Estimates, from a fitted model

For each compound: ML-estimated atomic volume [Å³/atom]; ML-estimated total thermal conductivity [W/(m K)]; ML-estimated enthalpy of formation [eV/atom]; ML-estimated Debye temperature θ_D [kelvin]
BaAlCuSe2S is 23.8, 0.8, -1.4, 260
MoSc₂O₆ is 11.56, 5.8, -3.0, 550
Cu3P7 is 16.60, 3.3, -0.19, 420
BeAl₂H₈ is 11.70, 7.9, -0.03, 470
Rb₂Sb₂O₅F₂ (space group C2/c) is 16.25, 1.9, -2.0, 320